{"formula": "orthorhombic Pd2AuIn2", "sg": "Cmc2_1, no. 36", "xc": "ML-r2SCAN", "volume [Å³/atom]": 18.0}
{"formula": "orthorhombic Mn2FeSi6", "sg": "Pmmm, no. 47", "xc": "ML-r2SCAN", "volume [Å³/atom]": 12.2}